Approximate values: calculated results with some random noise added.

At the approximate HSE06 level, the charge-state transition level (2-/3-) referenced to the VBM for a Sn–Ta defect pair (Sn_Hf–Ta_Hf) in m-hafnium dioxide (remark: some electrons of Sn_Hf–Ta_Hf(-2) may be the host's own; some electrons of Sn_Hf–Ta_Hf(-3) may be the host's own) is about 5.91 eV.
At the approximate HSE06 level, the Eb (EF = Ev + Eg/2, positive = bound) for a Hf–Si defect pair (Hf_Si–Si_N) in β-silicon nitride is about -0.02 eV.
The approximate HSE06 functional places the Eb ((Ga_In-F_i) (q = 0) formed from Ga_In (q = 0) + F_i (q = 0), positive = bound) for a Ga–F defect pair (Ga_In–F_i) in bixbyite indium sesquioxide (Ia-3) (remark: Ga_In–F_i can rearrange into a lower defect; F_i can rearrange into a lower defect) at 0.46 eV.
The table lists the approximate HSE06 Eb (n-type limit, EF = Ec, positive = bound) for a vacancy–H defect pair (V_O–H_i) in IGZO (P2/m, an ordered alloy) as 1.26 eV.
If you need the highest transition-state energy among solute hops for V_Al-mediated Zn_Al diffusion in corundum aluminium oxide (R-3c, q = -4) (remark: The guest and the vacancy have formal charges of one sign, so they may repel, and be kept together only by the definition), approximate r²SCAN gives about 1.74 eV.
Note on the interface of Si1−xGex (x = 0.375) with Si1−xGex (x = 0.25), strained to Si (001): valence band offset Ev(Si0.625Ge0.375) − Ev(Si0.75Ge0.25) with approximate HSE06 + SOC is 0.1 eV.
This section concerns the interface of InP with InAs1−xPx (x = 0.1875), strained to InAs0.4375P0.5625 (001), whose valence band offset Ev(InP) − Ev(InAs0.8125P0.1875) in approximate HSE06 + SOC is about -0.33 eV.
Density functional theory with approximate HSE06 puts the Eb ((Ga_Hf-N_O) (q = +4) formed from Ga_Hf (q = -1) + N_O (q = +5), positive = bound) for a Ga–N defect pair (Ga_Hf–N_O) in ordered Hf0.5Zr0.5O2 (Pc, an ordered alloy) (remark: Ga_Hf–N_O(+4) has rearranged away from the named sites; the host may rearrange around N_O(+5); N_O(+5) may not be converged) at 2.21 eV.
Question: For a Sn–O defect pair (Sn_Si–O_i) in low quartz (silicon dioxide) (remark: the host may rearrange around Sn_Si–O_i(-1)), what is the charge-state transition level (0/-) under the CBM in approximate HSE06? Answer: about 4.64 eV.
With approximate HSE06, the migration energy barrier Em parallel to the (0 0 1) plane for Cl_i migration in ordered zinc-blende In0.5Ga0.5As (P-4m2, q = +1) is 1.43 eV.
System: a F–F defect pair (F_O–F_O) in theta-aluminium oxide; functional: approximate HSE06; Eb ((F_O-F_O) (q = -1) formed from F_O (q = -1) + F_O (q = 0), positive = bound): 1.42 eV.
The approximate r²SCAN value of the formation energy ΔEf per vacancy for V_Ni-mediated W_Ni diffusion in fcc nickel (Fm-3m) is about 1.57 eV.
For Bi replacing As at the interface between In0.5Al0.5As and the In0.5Ga0.5As(001) substrate (1.44×10¹⁴ per cm²), approximate r²SCAN gives the relative energy (As site in bulk-like In0.5Ga0.5As vs. main interface site) as about 0.0 eV.
Approximate r²SCAN+rVV10 with HSE06 band edges puts the valence band offset Ev(ZnO) − Ev(SrWO4) for hexagonal ZnO(11-20) on a tetragonal SrWO4(001) substrate at 0.9 eV.
We consider Sn migration by the interstitial mechanism in WS2 (P63/mmc, bulk 2H, charge +2) (remark: r2SCAN's barrier changed by -0.31 eV from the smaller supercell to the larger, so it may not be converged in the cell's size), for which the approximate HSE06 migration energy barrier Em parallel to the (0 0 1) plane is 1.49 eV.
For rhombohedral Bi2Se3(0001) on a stannite Cu2CdGeTe4(110) substrate, the valence band offset Ev(Bi2Se3) − Ev(Cu2CdGeTe4) at the approximate r²SCAN+rVV10 with HSE06 band edges level of theory is about -0.71 eV.
In the case of N on O's site next to Ta on Hf's site in HfZrO4 (Pc, an ordered alloy) (remark: the host may rearrange around N_O–Ta_Hf(+6); N_O–Ta_Hf(+6) may not be converged; the host may rearrange around N_O(+7); N_O(+7) may not be converged), the Eb (Fermi level at the host's own trapped hole's level, positive = bound) from approximate HSE06 is about -0.7 eV.
The approximate r²SCAN prediction for the highest transition-state energy among solute hops of V_Rh-mediated Cr_Rh diffusion in fcc metallic rhodium (Fm-3m) is 1.40 eV.
